Estimated by a model fitted to DFT

HfRu(110) (Pm-3m) on a ZrAl₃(001) (I4/mmm) substrate by estimated r2SCAN+rVV10 → W_sep 3.57 J/m²
RbBr(100) (Fm-3m) on a ZrO₂(001) (P4₂/nmc) substrate by estimated r2SCAN+rVV10 → W_sep 0.42 J/m²
Ti₃B₄(001) (Immm) on a Sr₂Si(100) (Pnma) substrate by estimated r2SCAN+rVV10 (remark: this method failed a lab check: work of separation) → W_sep 1.61 J/m²
VNi₃(101) (I4/mmm) on a Pt(111) (Fm-3m) substrate by estimated r2SCAN+rVV10 → W_sep 5.44 J/m²
IrSi(101) (Pnma) on an AgScO₂(0001) (R-3m) substrate by estimated r2SCAN+rVV10 (remark: this method failed a lab check: work of separation) → W_sep 2.02 J/m²
NiGe(001) (Pnma) on a Pt₂Ge₃(201) (Pnma) substrate by estimated r2SCAN+rVV10 → W_sep 2.18 J/m²
Fd-3m MgCu2(110) on Pa-3 PdAs2(110) by estimated r2SCAN+rVV10 → W_sep 2.32 J/m²
Cu3Au(111) on TiSi2(010) (C49 structure) by estimated r2SCAN+rVV10 (remark: this method has passed no lab check, and failed one on pairs that react) → W_sep 2.89 J/m²
ZrSiS(001) (P4/nmm) on a Ta₃B₂(111) (P4/mbm) substrate by estimated r2SCAN+rVV10 → W_sep 2.15 J/m²
Cs(111) (Im-3m) on a Ni₃Ge(111) (Pm-3m) substrate by estimated r2SCAN+rVV10 → W_sep 0.99 J/m²
Pm-3n Mo3Ga(111) on Fd-3m LaMg2(111) by estimated r2SCAN+rVV10 → W_sep 3.01 J/m²
TiAl₃(112) (I4/mmm) on a GeO₂(10-10) (P3₁21) substrate by estimated r2SCAN+rVV10 (remark: this method failed a lab check: work of separation) → W_sep 3.08 J/m²
La₂O₃(110) (Ia-3) on a Rb₂Se(110) (Fm-3m) substrate by estimated r2SCAN+rVV10 → W_sep 0.76 J/m²
Cmcm Fe3Al2Si4(021) on Cmcm Sr2Ta2O7(010) by estimated r2SCAN+rVV10 (remark: this method failed a lab check: work of separation) → W_sep 0.93 J/m²
LaMg₃(111) (Fm-3m) on a Ca₂Sn(100) (Pnma) substrate by estimated r2SCAN+rVV10 (remark: this method failed a lab check: work of separation) → W_sep 1.57 J/m²
Sb₂Se₃(100) (Pnma) on a Mg₂GeO₄(110) (Fd-3m) substrate by estimated r2SCAN+rVV10 → W_sep 0.68 J/m²
ScAl₃(100) (Pm-3m) on a Si₃Ge(210) (P-4m2) [diamond structure (310)] substrate by estimated r2SCAN+rVV10 (remark: this method failed a lab check: work of separation) → W_sep 2 J/m²
Zr₃Te(101) (I-4) on a Ga(111) (Cmce) substrate by estimated r2SCAN+rVV10 → W_sep 2.57 J/m²
GeS(001) (Pnma) on a MgTe₂O₅(001) (Pbcn) substrate by estimated r2SCAN+rVV10 → W_sep 0.29 J/m²
P63/mmc Ti(0001) on Cmcm YGe(001) by estimated r2SCAN+rVV10 → W_sep 2.76 J/m²
ZrN(100) (Fm-3m) on a TaB(111) (Cmcm) substrate by estimated r2SCAN+rVV10 → W_sep 2.89 J/m²
P63/mmc Pt2Si3(10-10) on Pm-3m YPd3(100) by estimated r2SCAN+rVV10 → W_sep 3.37 J/m²
P-31m Ta2N(10-10) on F-43m BeS(110) by estimated r2SCAN+rVV10 (remark: this method failed a lab check: work of separation) → W_sep 1.89 J/m²
CoGa₃(001) (P4₂/mnm) on a KN₃(001) (I4/mcm) substrate by estimated r2SCAN+rVV10 (remark: this method failed a lab check: work of separation) → W_sep 0.85 J/m²